crystal	space group	functional	longitudinal wave velocity [km s⁻¹]
CaAsGe	P63/mmc	ML-r²SCAN	4.31